Estimated by a model fitted to DFT

With surrogate HSE06, we obtain for the Cu_i-O_i pair in monoclinic HfO2 (remark: shallow levels aren't counted) a CBM-referenced depth of ε(+3/+2) of 5.05 eV.